Machine-learning estimates, not calculations

Within ML-estimated r²SCAN+rVV10, orthorhombic PtGe(001)/B2 NdCd(100) is found to have a work of separation of 3.2 J m-2.
Within ML-estimated r²SCAN+rVV10, hexagonal TaB2(10-11)/cubic TiRu(110) is found to have a work of separation of 4.6 J m-2.
Within ML-estimated r²SCAN+rVV10, Cmcm Pd3S(001) on Pn-3m SiC2N4(110) (remark: this method failed a lab check: work of separation) is found to have a work of separation of 0.3 J m-2.
trigonal IrGe4(10-11)/delafossite PtCoO2(0001) was studied in ML-estimated r²SCAN+rVV10, where its work of separation equals 4.4 J m-2.
Within ML-estimated r²SCAN+rVV10, Fm-3m NiSi2(111) on Pnma Ca2GeO4(100) (remark: this method failed a lab check: work of separation) is found to have a work of separation of 0.7 J m-2.
B35 CoSn(0001)/cubic Laves phase HfMo2(111) was studied in ML-estimated r²SCAN+rVV10, where its work of separation equals 5 J m-2.
cubic HfW2(100)/cubic NbO(100) was studied in ML-estimated r²SCAN+rVV10, where its work of separation equals 4.2 J m-2.
C49 HfGe2(010)/rhombohedral Sb(0001) was studied in ML-estimated r²SCAN+rVV10, where its work of separation equals 1.1 J m-2.
K2NiF4-type Ba2ZrS4(001)/cubic LiCl(100) was studied in ML-estimated r²SCAN+rVV10, where its work of separation equals 0.4 J m-2.
cubic Mo3Ga(110)/orthorhombic ScAlO3(100) was studied in ML-estimated r²SCAN+rVV10 (remark: this method failed a lab check: work of separation), where its work of separation equals 2.3 J m-2.
tetragonal Cu2HgSiTe4(001)/cubic SrS(100) was studied in ML-estimated r²SCAN+rVV10, where its work of separation equals 0.6 J m-2.
orthorhombic Ag2BaSnSe4(010)/orthorhombic BaZnF4(110) was studied in ML-estimated r²SCAN+rVV10, where its work of separation equals 0.5 J m-2.
Within ML-estimated r²SCAN+rVV10, hexagonal MoN(10-11)/hexagonal YGa2(0001) is found to have a work of separation of 3.3 J m-2.
Within ML-estimated r²SCAN+rVV10, rhombohedral HgIn(11-20)/cubic ZrN(100) is found to have a work of separation of 1.3 J m-2.
Fm-3m PtIn2(111) on Pm-3m AuZn(110) was studied in ML-estimated r²SCAN+rVV10, where its work of separation equals 1.7 J m-2.
Within ML-estimated r²SCAN+rVV10, cubic MgAg(100)/chalcopyrite CaGeN2(001) (remark: this method failed a lab check: work of separation) is found to have a work of separation of 1.7 J m-2.